Machine-learning estimates, not calculations

We ran ML-estimated HSE06 on Mo on Si's site next to Te on Si's site in 4H-SiC in P63mc (remark: shallow levels aren't counted) and found that its ε(2+/1+) − E$_{v}$ is 1.81 eV.

We ran estimated HSE06 on the (Mn$_{\mathrm{Al}}$–S$_{\mathrm{N}}$) defect complex in 2H-aluminum nitride (remark: shallow levels aren't counted) and found that its ε(2+/1+) − E$_{v}$ is 0.62 eV.

We ran estimated HSE06 on interstitial F next to interstitial K in monoclinic HfO2 in P21/c and found that its pairing energy for Fermi level at the host's own trapped hole's level (positive = bound) is 0.01 eV.

We ran estimated HSE06 on the (Se$_{\mathrm{O}}$–Vac$_{\mathrm{O}}$) defect complex in alpha-aluminium oxide in No. 167 (remark: shallow levels aren't counted) and found that its ε(1−/2−) − E$_{v}$ is 7.68 eV.

We ran ML-estimated HSE06 on the (Ag$_{\mathrm{Si}}$–Vac$_{\mathrm{Si}}$) defect complex in silicon-I and found that its pairing energy for neutral pair from neutral constituents (positive = bound) is 3.02 eV.